Rough figures, taken from calculations and perturbed at random

Within approximate HSE06, interstitial Cu beside Sn at a Si site in α-quartz SiO2 (remark: the host may rearrange around Sn_Si–Cu_i(-1); the host may rearrange around Cu_i(-1)) is found to have a pair binding energy for a Fermi level at the conduction band's bottom of 1.44 eV.
Within approximate HSE06, a complex of Zn at a Ga site and substitutional Zn on the Ga sublattice in zinc-blende GaAs in F-43m is found to have a binding energy (positive if they attract) (Zn_Ga(-1) + Zn_Ga(-1) + h⁺ → Zn_Ga–Zn_Ga(-1)) of -0.18 eV.
The Si monovacancy in the first coordination shell of the C-on-Si substitution in 4H-SiC was studied in approximate HSE06 (remark: C_Si–v_Si(+1) can rearrange into a lower defect; C_Si–v_Si can rearrange into a lower defect; v_Si can rearrange into a lower defect), where its binding energy at E_F = the valence band's top equals 0.87 eV.
Y in place of one Zr atom beside a C atom occupying an O site in Hf0.5Zr0.5O2 in hafnia's polar orthorhombic form, with Hf and Zr in alternate (001) planes was studied in approximate HSE06 (remark: C_O–Y_Zr(+5) has rearranged away from the named sites; C_O–Y_Zr(+5) may not be converged; the host may rearrange around C_O(+6); C_O(+6) may not be converged), where its fixed-charge binding energy for C_O(+6) + Y_Zr(-1) → C_O–Y_Zr(+5) equals 0.81 eV.
Within approximate HSE06, the 1NN complex of O on the N sublattice with the H interstitial in cubic BN is found to have an energy lowering upon pairing, O_N(+1) + H_i(-1) → O_N–H_i(0) of 2 eV.
Within approximate HSE06, Ga on the Sn sublattice paired with a single O vacancy at nearest-neighbour distance in rutile SnO2 is found to have a binding energy (positive if they attract) (Ga_Sn(0) + v_O(+2) → Ga_Sn–v_O(+2)) of 0.61 eV.
A nearest-neighbor pair of tin at a gallium site and cadmium on the gallium site in wurtzite GaN in P63mc was studied in approximate HSE06, where its binding energy (positive if they attract) (Cd_Ga(-1) + Sn_Ga(+1) → Cd_Ga–Sn_Ga(0)) equals 0.6 eV.
A complex of Ti at a site normally held by In and Sn occupying one In site at nearest-neighbour separation in bixbyite In2O3 was studied in approximate HSE06, where its stabilization energy of the pair in Sn_In(+1) + Ti_In(+1) → Sn_In–Ti_In(+2) equals -0.41 eV.
Substitutional Ba on the Hf site and the La_Hf substitutional defect side by side in monoclinic HfO2 was studied in approximate HSE06 (remark: the host may rearrange around Ba_Hf–La_Hf(0); the host may rearrange around Ba_Hf(0)), where its stabilization energy of the pair in Ba_Hf(0) + La_Hf(0) → Ba_Hf–La_Hf(0) equals 0.32 eV.
Within approximate HSE06, a complex of substitutional aluminum on the zirconium sublattice and a fluorine atom at an interstitial site in monoclinic ZrO2 (remark: Al_Zr–F_i(0) can rearrange into a lower defect; Al_Zr–F_i can rearrange into a lower defect; the host may rearrange around F_i(0); F_i can rearrange into a lower defect) is found to have a binding energy for Al_Zr(0) + F_i(0) → Al_Zr–F_i(0) of 2.22 eV.
The Ga_Al-Mg_Al complex in θ-Al2O3 was studied in approximate HSE06, where its defect-pair binding energy for Ga_Al(0) + Mg_Al(-1) → Ga_Al–Mg_Al(-1) equals -0.04 eV.
Within approximate HSE06, the 1NN complex of a vacant C site with a single Ge atom replacing C in C in Fd-3m is found to have a stabilization energy of the pair in Ge_C(0) + v_C(-2) → Ge_C–v_C(-2) of 8.41 eV.
Within approximate HSE06, the N_O-Na_Zn pair in wurtzite ZnO (remark: a level of Na_Zn may be missing) is found to have a binding energy (positive if they attract) (N_O(0) + Na_Zn(-1) → N_O–Na_Zn(-1)) of 0.4 eV.
P on Si's site next to interstitial H in sinoite (Si2N2O) was studied in approximate HSE06, where its binding energy (positive if they attract) (between neutral defects) equals 3.5 eV.
The Bi_Ge-Sn_Ge complex in germanium was studied in approximate HSE06, where its neutral-state association energy equals 0.11 eV.
A single Hf atom replacing Y with the Hf_Y substitutional defect as its nearest neighbour in bixbyite Y2O3 was studied in approximate HSE06, where its energy released by the reaction Hf_Y(0) + Hf_Y(+1) → Hf_Y–Hf_Y(+1) equals 0.04 eV.